Machine-learning estimates for real and hypothetical materials (not calculations):

ML-r²SCAN run on Si0.82Ta0.18O2.09 glass (remark: a learned potential made the glass) finished: predicted electronic gap counting tail states = 4.4 eV
ML-r²SCAN run on stack with a mixed oxide of actinium (50%) and thallium (50%) between amorphous SiO2 and amorphous HfO2 at a coverage of 3.6×10¹⁴ cations/cm² (remark: a learned potential made the glass; this method failed a lab check; the HfO2 is largely crystalline) finished: threshold-voltage change (ΔVTH) = -0.91 V